Q: What does ML-r²SCAN with HSE06 band edges give for a F dopant on an O site (FO) in Gd6SeO12 (R-3) (optimal growth conditions for forming the defect) (remark: further charges may be stable)?
A: The formation energy with Fermi level at valence band top (charge +1) is -1.6 eV.

Task: estimate the ML-r²SCAN+U result for calcium silver cobalt fluoride (CaAgCoF6) (P21/c).
Answer: largest atomic moment 3.1 μB